ReO3-type ScF₃ by ML-DFT (r2SCAN) => highest infrared-active longitudinal optical mode frequency 663 cm-1
Co₂FeAl(111) covered by TaIr₃(111) by ML-r²SCAN+rVV10 => ΔΦ (film relative to the substrate) 1.3 eV
Hf₄Mn₅Cu [P4/mmm] by ML-DFT (r2SCAN) => spectral reflectance R(λ) at 633 nm 53 %
Zr₄NiY [I422] by ML-DFT (r2SCAN) => bulk modulus 88 GPa
Na₂ReI₆ [P-31m] by ML-DFT (r2SCAN) => lowest energy among non-FM spin configurations, referenced to FM -15 meV per magnetic atom
AsPdTlH6 [P312] by ML-DFT (r2SCAN) => spin-orbit-corrected cohesive energy E_coh 2.4 eV/atom
Mn₂FePd [P4/mmm] by ML-DFT (r2SCAN) => elastic constant C11 178 GPa
Mg₃La₂Ru₂ [C2/m] by ML-DFT (r2SCAN) => real part of the relative permittivity at 633 nm -1
Bi₂Ga₄Al [I4/mmm] by ML-DFT (r2SCAN) => Debye characteristic temperature 196 K
Cu2FeTlO5 [C2/m] by ML-r²SCAN+U and HSE06 => refractive index 2.4
Ca₅Zn [P-62m] by ML-DFT (r2SCAN) => quasi-static Q_LSPR (−ε1/ε2) at 633 nm 1.8
Ca₂LaCu₄Ge₄ [Immm] by ML-DFT (r2SCAN) => D_calc 6.1 g cm⁻³
K3TaNbGaO6 [P-6m2] by ML-DFT (r2SCAN) => Young modulus 176 GPa
Hf₃Te [I-4] by ML-DFT (r2SCAN) => ρ × λ (best axis) 36 ×10⁻¹⁶ Ω m²
La₂IrPd₃Au₄ [P-4m2] by ML-DFT (r2SCAN) => elastic constant C44 29 GPa
YLiPd₂P₂ [P6₃/mmc] by ML-DFT (r2SCAN) => L* value 66
Sr₂Al₅In [Cmcm] by ML-DFT (r2SCAN) => bandwidth of hyperbolic dispersion 0.00 eV
Y₄ThTiCrN₇(110) surface [Pmc2₁] by ML-DFT (r2SCAN) => tensile surface stress τ averaged over in-plane directions 1.1 N/m
Sr₆Al₈TlPt₇ [I4/m] by ML-DFT (r2SCAN) => quasi-static Q_LSPR (−ε1/ε2) at 633 nm 0.3
Ba2TeS [P-1] by ML-r²SCAN+rVV10 => Young modulus 50 GPa
RaTi(BO3)2 [R-3m] by ML-r²SCAN shifted to the HSE06 gap => ordinary-ray index of refraction at a wavelength of 589 nm 2.0
HfWZn₄ [F-43m] by ML-DFT (r2SCAN) => predicted SOC-corrected band gap 0.0 eV
Sc3SeS3 [Fddd] by ML-DFT (r2SCAN) => ε″ (interband, 3 eV) 4.0
ErGa₂ on an InGaP₂(001) substrate by ML-r²SCAN with HSE06 band edges (remark: this method failed a lab check; 4f levels left out) => hole barrier height 1.2 eV